Learned estimates of DFT results:

Calculations on C₂₆H₁₄I₂N₂O₄ (space group #2) with ML-r2SCAN+rVV10 yield a m_e* of 5.0 m0.